Estimates, from a fitted model

For each compound: ML-estimated Young's modulus [GPa]; ML-estimated Hill shear modulus [GPa]; ML-estimated highest optical phonon frequency [THz]
Ti3Si0.3Ge0.7C2, 317 133 20.4
Pd0.3Pt0.7, 170 63 6.36
CrCuTe2, 63 24.1 7.43
AlAgSnSe4, 44.0 17.1 10.7
Sn6Ti7, 155 60 9.04
Ta0.1374V0.7786B2 [P6/mmm], 553 229 28.5
Co0.9Rh0.1Al3 [C2/m], 190 77 13.2
Mg2Si0.25Ge0.75, 105 47.2 8.27
Hf0.6Zr1.4SnC, 206 83 16.3
Ti0.8W0.2C [Fm-3m], 500 211 21.3
Ba0.42Ni4Sb8.21Sn3.79, 109 43.0 6.29
GdB2S2, 137 57 27.2
NiVTi, 164 60 9.49
Mg0.03In0.97 [I4/mmm], 20.0 7.3 4.15
LiEuP2H3C2O7, 65 25.7 71.2
Cu0.7Ni0.3, 159 58 8.37
PrSi2C2, 224 92 25.7
AlY3O6, 191 73 22.1
Ta0.7V0.3C, 505 215 21.2
HfC0.938Tl0.029, 415 178 15.9
Bi3NbO7 [Fm-3m], 114 46.9 25.1
V2Dy [Fd-3m], 57 21.8 8.03
CdH2Se2, 21.0 8.1 71.3
ZrTiTaNbHfB5, 399 164 20.6
Tc0.98Sr0.02 [P6_3/mmc], 286 107 6.31
CuGeSO [P4/nmm], 66 25.8 21.0
SrZrSiO5, 156 61 30.3
Hf0.99Ta0.01C0.97, 450 194 14.3
PrCl4BrO10, 26.1 10.1 31.9
Ti0.43V0.57C, 484 205 21.8
AuSn3, 49.5 16.7 4.15
F4RbSm, 57 22.6 11.9